| Compound | Theory | Remark | Electron barrier height [eV] |
|---|---|---|---|
| amorphous Tb0.7Ta0.3O1.8 on GaN | ML-r2SCAN with hybrid band edges | a learned potential made the glass; this method failed a lab check; 4f levels left out | 1.6 |
| a-Hf0.6Ge0.4O1.71N0.19/4H-SiC gate stack | ML-r2SCAN with hybrid band edges | a learned potential made the glass; this method failed a lab check | 0.6 |
| amorphous Zn0.8Mg0.2O1 on InGaAs2 | ML-r2SCAN with hybrid band edges | a learned potential made the glass; this method failed a lab check | 0.6 |
| amorphous Al0.8Hf0.2O1.6 on InGaAs2 | ML-r2SCAN with hybrid band edges | a learned potential made the glass; this method failed a lab check | 3.2 |
| a-Si0.6Nb0.4O1.6N0.4/4H-SiC gate stack | ML-r2SCAN with hybrid band edges | a learned potential made the glass; this method failed a lab check | 0.4 |
| a-La0.5Si0.5O0.7N0.7/4H-SiC gate stack | ML-r2SCAN with hybrid band edges | a learned potential made the glass; this method failed a lab check | 0.9 |
| a-Ga0.6La0.4O1.5/WSe2 monolayer gate stack | ML-r2SCAN with hybrid band edges | a learned potential made the glass; this method failed a lab check | 1.4 |
| amorphous Hf0.8Zr0.2O2 on GaN | ML-r2SCAN with hybrid band edges | a learned potential made the glass; this method failed a lab check | 1.7 |
| a-Al0.6In0.4O1.5/4H-SiC gate stack | ML-r2SCAN with hybrid band edges | a learned potential made the glass; this method failed a lab check | -1.1 |
| a-Mg0.7Si0.3O1.3/GaN gate stack | ML-r2SCAN with hybrid band edges | a learned potential made the glass; this method failed a lab check | 2.3 |
| a-Sc0.6La0.4O0.91N0.39/GaAs gate stack | ML-r2SCAN with hybrid band edges | a learned potential made the glass; this method failed a lab check | 1.4 |
| a-Tb2Si2O7/SiGe3 gate stack | ML-r2SCAN with hybrid band edges | a learned potential made the glass; this method failed a lab check; 4f levels left out | 3.0 |
| a-PO1.71Se0.19/GaAs gate stack | ML-r2SCAN with hybrid band edges | a learned potential made the glass; this method failed a lab check | 3.8 |
| a-TiO1.71N0.19/InP gate stack | ML-r2SCAN with hybrid band edges | a learned potential made the glass; this method failed a lab check | 1.0 |
| a-Sc0.5Hf0.5O1.07N0.46/Si gate stack | ML-r2SCAN with hybrid band edges | a learned potential made the glass; this method failed a lab check | 1.1 |
| a-Ga0.9Ta0.1O1.6/InP gate stack | ML-r2SCAN with hybrid band edges | a learned potential made the glass; this method failed a lab check | 0.9 |
| amorphous Al0.9Nb0.1O1.6 on monolayer MoTe2 | ML-r2SCAN with hybrid band edges | a learned potential made the glass; this method failed a lab check | 1.2 |
| amorphous Sn0.8Si0.2O2 on GaAs | ML-r2SCAN with hybrid band edges | a learned potential made the glass; this method failed a lab check | -0.8 |
| a-Tm0.9La0.1O1.5/WSe2 monolayer gate stack | ML-r2SCAN with hybrid band edges | a learned potential made the glass; this method failed a lab check; 4f levels left out | 2.6 |
| a-HfO1.71N0.19/4H-SiC gate stack | ML-r2SCAN with hybrid band edges | a learned potential made the glass; this method failed a lab check | 0.6 |
| a-Hf0.7Sc0.3O1.85/Si3Ge gate stack | ML-r2SCAN with hybrid band edges | a learned potential made the glass; this method failed a lab check | 1.8 |
| a-Nb0.8Ti0.2O2.4/GaN gate stack | ML-r2SCAN with hybrid band edges | a learned potential made the glass; this method failed a lab check | 0.8 |
| amorphous Ta0.6Y0.4O2.1 on InGaAs2 | ML-r2SCAN with hybrid band edges | a learned potential made the glass; this method failed a lab check | 2.4 |
| a-Ge0.6Hf0.4O1.22N0.52/GaN gate stack | ML-r2SCAN with hybrid band edges | a learned potential made the glass; this method failed a lab check | 1.1 |
| a-Lu2O3/4H-SiC gate stack | ML-r2SCAN with hybrid band edges | a learned potential made the glass; this method failed a lab check | -0.1 |
| a-Tm0.8Ti0.2O1.6/MoTe2 monolayer gate stack | ML-r2SCAN with hybrid band edges | a learned potential made the glass; this method failed a lab check; 4f levels left out | 2.3 |
| a-Si0.9Zn0.1O1.9/SiGe gate stack | ML-r2SCAN with hybrid band edges | a learned potential made the glass; this method failed a lab check | 3.1 |
| a-Ga0.7Hf0.3ON0.43/4H-SiC gate stack | ML-r2SCAN with hybrid band edges | a learned potential made the glass; this method failed a lab check | -0.5 |
| amorphous Ge0.6Zr0.4O2 on monolayer WS2 | ML-r2SCAN with hybrid band edges | a learned potential made the glass; this method failed a lab check | 0.9 |
| a-Nb0.7Ga0.3O2.2/GaN gate stack | ML-r2SCAN with hybrid band edges | a learned potential made the glass; this method failed a lab check | 1.0 |
| a-Ba0.8Sr0.2O/4H-SiC gate stack | ML-r2SCAN with hybrid band edges | a learned potential made the glass; this method failed a lab check | -0.6 |
| a-GaTaO4/GaN gate stack | ML-r2SCAN with hybrid band edges | a learned potential made the glass; this method failed a lab check | 1.6 |